Rough figures, taken from calculations and perturbed at random

We ran approximate HSE06 on zirconium at a hafnium site paired with an extra, interstitial fluorine atom in monoclinic HfO2 (remark: the host may rearrange around Zr_Hf–F_i(0); Zr_Hf–F_i can rearrange into a lower defect; the host may rearrange around F_i(0); F_i can rearrange into a lower defect) and found that its binding energy (positive if they attract) (Zr_Hf(0) + F_i(0) → Zr_Hf–F_i(0)) is 0.3 eV. When the C_Ga-O_N pair in wurtzite GaN (space group P63mc) is calculated with approximate HSE06, the energy gain upon C_Ga(+1) + O_N(+1) + e⁻ → C_Ga–O_N(+1) is 1.46 eV. We ran approximate HSE06 on F occupying one O site and C occupying one O site side by side in alpha-Al2O3 (space group R-3c) (remark: C_O–F_O(+5) may not be converged; C_O–F_O(+4) may not be converged; the host may rearrange around C_O–F_O(+5)) and found that its E(+5/+4) − E_VBM is 1.35 eV. When Cu atom at an interstitial site [+2] in Hf0.5Zr0.5O2 in hafnia's polar orthorhombic form, with Hf and Zr in alternate (001) planes (unpaired electrons: 1) is calculated with approximate r2SCAN, the migration barrier (along [1 0 0]) is 1.96 eV. We ran approximate HSE06 on N on O's site next to a vacancy of O in monoclinic ZrO2 (space group P21/c) and found that its association energy for N_O(-1) + v_O(+1) → N_O–v_O(0) is 0.78 eV. We ran approximate HSE06 on a Si_Ga substitution next to interstitial hydrogen in β-Ga2O3 (space group C2/m) and found that its binding energy in the neutral charge state is 0.27 eV. When diffusing S interstitials with charge 0 in BAs (zinc-blende) is calculated with approximate r2SCAN, the long-range migration barrier (in all three dimensions) is 0.75 eV. We ran approximate HSE06 on Cr in interstitial configuration, q = +2 in SrTiO3 (space group I4/mcm) (tetragonal, unpaired electrons: 4) (remark: The search reached its limit of time before it had tried every likely hop, so a lower path is likelier than usual; The lowest form's or the saddle's largest moves, in the smaller cell and then in HSE06, add up to over 0.8 Å, so HSE06's value is less sure) and found that its long-range migration barrier (in all three dimensions) is 1.91 eV. We ran approximate HSE06 on the nearest-neighbour pair of an extra O atom between lattice sites and Bi on the Si sublattice in silicon and found that its Fermi-level-dependent binding energy at the conduction band's bottom is -0.51 eV. When the B_Si-O_C complex in zinc-blende SiC is calculated with approximate HSE06, the fixed-charge binding energy (q = +1) is 1.77 eV. When the nearest-neighbour configuration of the N-on-Ge substitution and the C-on-Ge substitution in germanium is calculated with approximate HSE06, the energy released by the reaction C_Ge(0) + N_Ge(-1) + 2 e⁻ → C_Ge–N_Ge(-3) is 0.52 eV. We ran approximate HSE06 on the 1NN complex of substitutional O on the P site with the N_P substitutional defect in zinc-blende GaP and found that its equilibrium binding energy at mid-gap is 0.19 eV. We ran approximate HSE06 on a complex of Al substituting for Mg and a vacancy on the Mg site in rock-salt MgO and found that its binding energy for E_F pinned at the valence band's top is 0.2 eV. We ran approximate HSE06 on the C_N-Ti_Al complex in wurtzite AlN and found that its stabilization energy of the pair in C_N(-1) + Ti_Al(0) → C_N–Ti_Al(-1) is -0.09 eV. When a nearest-neighbor pair of interstitial H and S on the P site in zinc-blende InP is calculated with approximate HSE06, the binding energy at E_F = the conduction band's bottom is 0.45 eV. When B on Si's site next to a vacancy of N in beta-Si3N4 is calculated with approximate HSE06 (remark: B_Si–v_N(-2) has rearranged away from the named sites; B_Si–v_N(-4) can rearrange into a lower defect; the host may rearrange around B_Si–v_N(-4); B_Si–v_N(-4) may not be converged), the location of ε(-2/-4) above the valence band edge is 5.57 eV.